ML-r²SCAN predicts that ScHf3 (Pm-3m) has a universal anisotropy index of 0.46.
ML-r²SCAN gives Ra2AgF8 (Immm, No. 71) a universal anisotropy index of 1.01.
ML-r²SCAN predicts that FePt6Cu (P4/mmm, No. 123) has a universal anisotropy index of 0.39.
ML-r²SCAN predicts that LaPtRhSn2 (P4/nmm) has a universal anisotropy index of 0.183.
ML-r²SCAN gives Y2AsS (R3m, No. 160) a universal anisotropy index of 0.263.
ML-r²SCAN+U predicts that K2ZnP4O12 (Cc, No. 9) has a universal anisotropy index of 0.49.
ML-r²SCAN predicts that In9Bi6Sb5O15 (C2/m, No. 12) has a universal anisotropy index of 2.22.
ML-r²SCAN gives MgTaZn2 (P4/mmm, No. 123) a universal anisotropy index of 0.95.
ML-r²SCAN gives Zn8Fe4Ni15Pd5 (Pbam, No. 55) a universal anisotropy index of 1.31.
ML-r²SCAN predicts that Sc3TaRh4 (P4/mmm, No. 123) has a universal anisotropy index of 0.40.
ML-r²SCAN predicts that MoRh4Pt4 (I4/mmm, No. 139) has a universal anisotropy index of 0.245.
ML-r²SCAN predicts that In3FeCuNi3Pt3 (P4/nmm, No. 129) has a universal anisotropy index of 1.53.
ML-r²SCAN gives LaCrW2N4 (Cmcm, No. 63) a universal anisotropy index of 0.272.
ML-r²SCAN gives Sr6Y3Ag3Pd11Au (R-3, No. 148) a universal anisotropy index of 0.282.
ML-r²SCAN gives WRhIr2 (Ama2, No. 40) a universal anisotropy index of 0.092.
ML-r²SCAN predicts that Zn6Cr5Ga (Immm, No. 71) has a universal anisotropy index of 1.58.